Estimates, from a fitted model

For each compound: ML-estimated average volume per atom [Å³]; ML-estimated heat of formation [eV per atom]
orthorhombic Fe<sub>4</sub>Ga<sub>13</sub> (space group Pmn2<sub>1</sub>): 16.1 -0.21
K4Rb2Cu2O5 (space group P42/mnm): 20 -1.33
Sc<sub>4</sub>PNi<sub>3</sub>: 16.3 -0.78
TaCsGeO<sub>5</sub>: 16.0 -2.53
IrKNaH<sub>6</sub>O<sub>6</sub>: 10.0 -1.21
CsTeCN: 31 -0.27
V<sub>2</sub>RbKO<sub>6</sub>: 16.8 -2.43
Bi<sub>2</sub>Ag<sub>2</sub>I<sub>2</sub>S<sub>3</sub>: 27 -0.33
Ca3BiIr2O9: 12.7 -1.97
ZnAs<sub>0.02</sub>P<sub>1.98</sub>: 20 -0.38
TbGe2Au2: 19.2 -0.52
PtNi<sub>4</sub>Sm<sub>4</sub>Zn<sub>3</sub>O<sub>15</sub>: 11.6 -2.29
Ge<sub>8</sub>H<sub>10</sub>CdK<sub>2</sub>N<sub>2</sub>: 17.2 -0.08
LiFeH4P2ClO6: 11.5 -1.65
Cs2AgAu3I8: 39 -0.59
K3Dy2Br9 (space group P63/mmc): 34 -2.12
CuIr<sub>2</sub>Te<sub>3.9</sub>S<sub>0.1</sub>: 23 -0.27
ZnYb<sub>2</sub>Te<sub>2</sub>S<sub>2</sub>O<sub>14</sub>: 13.8 -2.11
ZnCrP<sub>3</sub>: 15.5 -0.38
ZnSr<sub>2</sub>ClO<sub>2</sub>: 18.5 -2.65
Ag<sub>2</sub>GdLaO<sub>2</sub>S<sub>2</sub>: 18.1 -2.16
CuYbB<sub>3</sub>: 10.8 -0.45
HS5AsCuSn: 21 -0.29
Ca<sub>2</sub>Cu<sub>2</sub>Si<sub>3</sub>Rb<sub>4</sub>O<sub>12</sub>: 15.5 -2.55
LiBAsPSe6: 24 -0.37
KHgICl2: 33 -1.21
Bi<sub>2</sub>CuBaO<sub>5</sub>: 15.9 -1.63
Ca<sub>3</sub>MnCsN<sub>3</sub>: 19.5 -0.84
NaH<sub>5</sub>C<sub>6</sub>NO<sub>3</sub>: 10.1 -0.52
LaFe2: 18.4 0.00
Be<sub>13</sub>Lu: 9.4 -0.18
CsIrP2S7: 25 -0.61